Formula; Space group; Method; Remark; Result
La8Bi5S; I-4, #82; ML-r2SCAN+rVV10; -; compression modulus 54 GPa
Ca2Ag3Zn5; P-4m2, #115; ML-DFT-r2SCAN; -; ΔE_f -0.20 eV per atom
BaSr2MgSe4; Cmcm, #63; ML-r2SCAN+rVV10; -; effective mass of electrons 0.49 m₀
TaGa2Ge2; Cmcm; ML-DFT-r2SCAN; -; G 66 GPa
glassy In0.5La0.5O1.5; -; ML-DFT-r2SCAN; a learned potential made the glass; ε(0) 20.8
Ca6NpNbN7; Cmc2_1, #36; ML-DFT-r2SCAN; -; direction-averaged phonon thermal conductivity of the isotopically pure crystal at 300 K from the Boltzmann transport equation with r2SCAN 4.8 W m⁻¹ K⁻¹
Ga3Fe3RhAu2; Pmma, #51; ML-DFT-r2SCAN; -; estimated bandgap energy 0.00 eV
ScCu in contact with diamond(100); -; ML-DFT-r2SCAN; -; interfacial energy per unit area (γ_int) 2.28 J/m²